Compound & Symmetry & Case & Functional & Remark & Result \\
\hline
P-3m1 HfS2(0001) on Pca21 ZrO2(100) & - & - & ML-r2SCAN+rVV10 & this method failed a lab check & work of separation 0.4 J/m² \\
amorphous 71MgO–25.8Al2O3–3.2Sc2O3 (mol%) & - & - & an ML model of a learned potential & - & density 3.0 g/cm³ \\
SrHgTc2O8 & P-3m1 & (01-11) surface & ML-r2SCAN+rVV10 & - & surface energy 0.2 J/m² \\
PrCd(110)/CdTe(110) interface & - & - & ML-r2SCAN+rVV10 & this method failed a lab check & work of separation 1.3 J/m² \\
ErPt2 on 6H-SiC(0001) & - & - & ML-r2SCAN with HSE06 band edges & this method failed a lab check; 4f levels left out & electron barrier 1.4 eV \\
Y6ZnSi2S14 & P-1 & - & ML-r2SCAN+rVV10 & - & hole mass 2.4 m_e \\
hexagonal BN(0001)/AgScSe2(10-10) interface, coincidence cell 2 & - & - & ML-r2SCAN+rVV10 & this method failed a lab check & work of separation 0.2 J/m² \\
La6SbP5 & C2/m & - & ML-r2SCAN+rVV10 & - & predicted band gap 0.0 eV \\
Cs2PoS2 & Cmc21 & - & ML-r2SCAN & - & formation energy -1.0 eV per atom \\
CuCr5S8 & F-43m & - & ML-r2SCAN+rVV10, quasi-harmonic to first order & - & mean linear thermal expansion at 300 K by r2SCAN 8 10⁻⁶/K \\
Cu2SiTe3 & Cc & - & ML-r2SCAN & - & static dielectric constant 16 \\
amorphous SiO2/HfO2 with an oxide layer of 50% In and 50% Ga & - & - & ML-r2SCAN & a learned potential made the glass; this method failed a lab check; the HfO2 is largely crystalline & threshold shift -0.04 V \\
LaVO4 (lanthanum orthovanadate) & I41/amd & (001) facet, from the bulk band edges & ML-r2SCAN & - & ionization potential 7.5 eV \\
R-3m RbTbSe2(10-14) on F-43m CdS(110) & - & - & ML-r2SCAN+rVV10 with HSE06 band edges & 4f levels left out & valence offset (film less substrate) 0.6 eV \\
NdW6Te8 & R-3 & - & ML-r2SCAN & - & resistivity at 300 K 257 μΩ cm \\
bilayer ZrTe3 & - & - & ML-r2SCAN+rVV10 & this method failed a lab check & work of separation 0.38 J/m² \\